| crystal | space group | case | functional | surface formation energy [J/m^2] |
|---|---|---|---|---|
| La6AuTe5 | No. 164 | (11-20) surface | ML-r2SCAN meta-GGA | 0.62 |
| Cs5IO6 | No. 12 | (010) surface | ML-r2SCAN meta-GGA | 0.31 |
| Hf2Rh3Zn | No. 164 | (11-20) surface | ML-r2SCAN meta-GGA | 1.70 |
| KGd(CO3)2 | No. 148 | (01-15) surface | ML-r2SCAN meta-GGA | 0.46 |
| FePtAl2 | P4/mmm | (101) surface | ML-r2SCAN meta-GGA | 1.90 |
| NaSbP2S6 | No. 4 | (10-1) surface | ML-r²SCAN+rVV10 | 0.24 |
| Zn2GeO4 | P4122 | (110) surface | ML-r²SCAN+rVV10 | 1.41 |
| Ni4GaSi7 | No. 88 | (101) surface | ML-r2SCAN meta-GGA | 1.33 |